Learned estimates of DFT results for known or invented materials (not first-principles results):

With ML-r²SCAN+rVV10, we obtain for the Rb2S3(100) [Cmc2_1]/TiO2(110) [P4_2/mnm] interface (remark: this method failed a lab check) a work of separation per unit area of 0.68 J/m2.

Calculations on the CuS2(110) [Pa-3]/Cu(111) [Fm-3m] interface, lattice match 2 with ML-r²SCAN+rVV10 (remark: this method failed a lab check) yield a work of separation per unit area of 1.92 J/m2.

With ML-r²SCAN+rVV10, we obtain for the CdP2(100) [Pna2_1]/InGa3N4(010) [Cm] [wurtzite (11-20)] interface (remark: this method failed a lab check) a work of separation per unit area of 1.15 J/m2.

Calculations on the Ta2B(001) [I4/mcm]/MgSiN2(010) [Pna2_1] interface with ML-r²SCAN+rVV10 (remark: this method failed a lab check) yield a work of separation per unit area of 3.27 J/m2.